{"formula": "orthorhombic Sc6In5Ru", "sg": "Immm", "xc": "ML-r²SCAN", "largest sphere-integrated spin magnetic moment [μ_B]": 0.42}
{"formula": "orthorhombic CH5BN2S", "sg": "Pnma", "xc": "ML-r²SCAN+rVV10", "transverse sound velocity [km s⁻¹]": 2.20}
{"formula": "tetragonal Y5Rh2Pd", "sg": "I4/mcm", "xc": "ML-r²SCAN", "interconnect figure of merit ρλ [×10⁻¹⁶ Ω m²]": 27.1}
{"formula": "orthorhombic Sr3Pt4Ag4", "sg": "Immm", "xc": "ML-r²SCAN", "maximum plasma energy ħω_p [eV]": 3.74}